trigonal NaLiHfN<sub>2</sub> (P3m1), sodium antisite on the lithium site (NaLi) by ML-DD-RSH-CAM (remark: further charges may be stable) => trap level E<sub>t</sub> − E<sub>v</sub> (+1/0) 0.4 eV
orthorhombic Y<sub>4</sub>Mg<sub>3</sub>Si<sub>2</sub> (Amm2), Y and Si on each other's sites, charge: 0 by ML-r²SCAN => formation energy of a close antisite pair 2.8 eV
tetragonal Cu<sub>2</sub>MoS<sub>4</sub> (001) surface (I-42m) by ML-r2SCAN+D4 => valence band maximum below the vacuum level 6.0 eV
B22H28N2O6 (P-1) by ML-r2SCAN+rVV10 => electron effective mass m* 6 mₑ
BTa2O6 (P42/mnm), (100) surface, from the bulk band edges by ML-r²SCAN => valence band maximum below the vacuum level 5.1 eV
film of Ta<sub>2</sub>AlC on CdSe (0001) by ML-r2SCAN with HSE06 band edges (remark: this method failed a lab check) => n-type Schottky barrier -0.5 eV
Ti<sub>13.7</sub>Zr<sub>13.7</sub>Hf<sub>6</sub>O<sub>66.7</sub> glass by ML-r2SCAN+rVV10 (remark: a learned potential made the glass) => volumetric mass density 5.7 g cm⁻³
orthorhombic LaScO<sub>3</sub> (100) surface (Pnma), from the bulk band edges by ML-r²SCAN => valence band maximum below the vacuum level 6.2 eV
HfI2Cl2 (Cmmm) by ML-r2SCAN+rVV10 => ΔH<sub>f</sub> -1.6 eV atom⁻¹
PbTe (100) (Fm-3m) on a MoO<sub>3</sub> (100) (Pnma) substrate by ML-r2SCAN+rVV10 with HSE06 band edges => VBO (PbTe − MoO<sub>3</sub>) 3.1 eV
monoclinic Er<sub>2</sub>Ru<sub>2</sub>Ge<sub>2</sub>C (C2/m) by ML-r²SCAN => bulk modulus B 136 GPa
monoclinic Sr<sub>5</sub>Al<sub>6</sub>O<sub>14</sub> (P2<sub>1</sub>/c), aluminum antisite on the strontium site (AlSr) by ML-DD-RSH-CAM (remark: further charges may be stable) => trap level E<sub>t</sub> − E<sub>v</sub> (+1/0) 5.8 eV
Pb (111) (Fm-3m) grown on CaF<sub>2</sub> (111) (Fm-3m) by ML-r2SCAN+rVV10 (remark: this method failed a lab check) => W<sub>sep</sub> 0.3 J/m2
InN (10-10) (P6<sub>3</sub>mc) grown on Sb<sub>2</sub>Te (0001) (P-3m1) by ML-r2SCAN+rVV10 (remark: this method failed a lab check) => W<sub>sep</sub> 1.0 J/m2
hexagonal Zn<sub>5</sub>Ge<sub>3</sub> (P6/mmm) by ML-r²SCAN => ΔH<sub>f</sub> 0.2 eV atom⁻¹
tetragonal BaAl<sub>2</sub>Se<sub>4</sub> (100) surface (I-4), from the bulk band edges by ML-r2SCAN+rVV10 => valence band maximum below the vacuum level 6.6 eV
AlSb (100) (F-43m) grown on Cu<sub>3</sub>VS<sub>4</sub> (110) (P-43m) by ML-r2SCAN+rVV10 (remark: this method failed a lab check) => W<sub>sep</sub> 1.0 J/m2
monoclinic Ca<sub>2</sub>TeSe (Pm), native selenium interstitial (Se<sub>i</sub>), in the growth limit that most favours this defect by ML-r2SCAN+rVV10 with HSE06 band edges (remark: further charges may be stable) => defect formation energy at mid-gap 1.8 eV
Hf<sub>3</sub>Al on top of amorphous ZrO<sub>2</sub> by ML-r²SCAN (remark: a learned potential made the glass) => rigid work of separation 4.0 J/m2
monoclinic ZnFe<sub>2</sub>(P<sub>2</sub>O<sub>7</sub>)<sub>2</sub> (P2<sub>1</sub>/c) by ML-r2SCAN+U and HSE06 => static relative permittivity 9
interface of Al<sub>0.0625</sub>Ga<sub>0.9375</sub>As<sub>0.5</sub>P<sub>0.5</sub> with In<sub>0.75</sub>Al<sub>0.25</sub>P grown on GaP(001) by ML-HSE06+SOC (remark: this method failed a lab check) => VBO (Al<sub>0.0625</sub>Ga<sub>0.9375</sub>As<sub>0.5</sub>P<sub>0.5</sub> − In<sub>0.75</sub>Al<sub>0.25</sub>P) 0.2 eV
Fd-3m LaMg2(111) on R-3m Ba3As2O8(0001) by ML-r2SCAN+rVV10 with HSE06 band edges (remark: this method failed a lab check) => n-type Schottky barrier 0.7 eV
cubic NiIrPt<sub>4</sub>Au<sub>4</sub> (F-43m) by ML-r²SCAN => ΔH<sub>f</sub> 0.1 eV atom⁻¹
Mg<sub>42.6</sub>Nb<sub>4.2</sub>O<sub>53.2</sub> glass by ML-r²SCAN (remark: a learned potential made the glass) => low-frequency dielectric constant 12
Si<sub>21.6</sub>Zr<sub>7.2</sub>Al<sub>5.5</sub>O<sub>65.8</sub> glass by ML-r²SCAN (remark: a learned potential made the glass) => low-frequency dielectric constant 6.4
cubic Cd<sub>3</sub>Se<sub>2</sub>Cl<sub>2</sub> (I2<sub>1</sub>3) by ML-r2SCAN and r2SCAN+rVV10 => static relative permittivity 12
cubic BaSr<sub>3</sub>F<sub>8</sub> (Pm-3m), oxygen on the fluorine site (OF) by ML-HSE06 (remark: further charges may be stable) => trap level E<sub>t</sub> − E<sub>v</sub> (+1/0) 1.7 eV
orthorhombic LaSbTe<sub>2</sub>S<sub>4</sub> (Pbcn) by ML-r2SCAN+rVV10 (remark: without LO-TO splitting) => highest phonon wavenumber at q = 0 (without LO–TO splitting) 343 cm-1
monoclinic ZnMoO<sub>4</sub> (C2/m), fluorine on the oxygen site (FO) by ML-r2SCAN with HSE06 band edges (remark: further charges may be stable) => trap level E<sub>t</sub> − E<sub>v</sub> (+1/0) 3.4 eV
tetragonal BaLa<sub>2</sub>ZnS<sub>5</sub> (I4/mcm), vanadium on the zinc site by ML-HSE06 (remark: further charges may be stable) => trap level E<sub>t</sub> − E<sub>v</sub> (+1/0) 1.5 eV
triclinic C<sub>7</sub>H<sub>13</sub>NdN<sub>2</sub>O<sub>12</sub> (P-1) by ML-r2SCAN+rVV10 => hole effective mass 13 mₑ
Ti<sub>23.1</sub>Si<sub>6.8</sub>Y<sub>4.1</sub>O<sub>66</sub> glass by an ML model of a learned potential => volumetric mass density 4.0 g cm⁻³